{"formula": "amorphous Ge43Sb6Se35Al16", "xc": "ML-r²SCAN+rVV10", "remark": "a learned potential made the glass", "energy of formation [eV/atom]": -0.28}
{"formula": "amorphous 39.8SiO2·36MgO·18La2O3·6.2Y2O3", "xc": "ML-r²SCAN", "remark": "a learned potential made the glass", "ΔEf [eV/atom]": -3.29}
{"formula": "Tl2RuO5 (thallium ruthenium oxide)", "sg": "P2_1/c, monoclinic", "xc": "ML-r²SCAN", "effective mass (holes) [mₑ]": 5.2}
{"formula": "amorphous 30.5Y2O3·31.2SiO2·27TiO2·11.3Ta2O5", "xc": "ML-r²SCAN", "remark": "a learned potential made the glass", "ΔEf [eV/atom]": -3.32}
{"formula": "KNbO3/PbTiO3 heterojunction on a (001) K0.5Ag0.5SbO3 substrate", "xc": "an ML model of a dielectric-dependent hybrid + spin-orbit coupling", "remark": "this method failed a lab check", "valence-band offset (KNbO3 minus PbTiO3) [eV]": -1.06}
{"formula": "LaScO3/Sr0.5Pb0.5SnO3 heterojunction on a (001) LaAlO3 substrate", "xc": "an ML model of a dielectric-dependent hybrid + spin-orbit coupling", "remark": "this method failed a lab check", "valence-band offset (LaScO3 minus Sr0.5Pb0.5SnO3) [eV]": -0.54}
{"formula": "MgRuGa2", "sg": "Fm-3m", "xc": "ML-PBEsol + spin-orbit coupling", "electrical resistivity at 300 K [uOhm cm]": 21.0}
{"formula": "a-Sb30Se32S38", "xc": "ML-r²SCAN+rVV10", "remark": "a learned potential made the glass", "modulus of elasticity [GPa]": 19.1}
{"formula": "Ac8Pu8MgSc7O48", "sg": "P-31c, trigonal", "xc": "ML-r²SCAN+U", "effective mass of electrons [mₑ]": 21.5}
{"formula": "Cs2SnBr2F4", "sg": "I4/mmm, tetragonal", "xc": "ML-r²SCAN", "high-frequency dielectric constant": 2.46}
{"formula": "a-In8As28Se64", "xc": "ML-r²SCAN+rVV10", "remark": "a learned potential made the glass", "energy of formation [eV/atom]": -0.12}
{"formula": "CaLaMnNbO6", "sg": "Pc, monoclinic", "xc": "ML-r²SCAN", "formation enthalpy [eV/atom]": -3.12}
{"formula": "a-Ge13Sb18Se69", "xc": "ML-r²SCAN with HSE06's shift", "remark": "a learned potential made the glass; this method failed a lab check", "estimated band gap energy by the Tauc method [eV]": 1.55}
{"formula": "Cr-Cu-Pd compound Cr2Cu3Pd3", "sg": "Pmmm, orthorhombic", "xc": "ML-r²SCAN", "plasma energy [eV]": 3.73}
{"formula": "calcium titanium phosphate", "sg": "I-4m2, tetragonal", "xc": "ML-r²SCAN", "r2SCAN electronic dielectric constant": 3.61}
{"formula": "Ni/In2AsP(001) metal-semiconductor junction", "xc": "ML-r²SCAN", "interfacial energy per unit area (γ_int) [J/m²]": 0.31}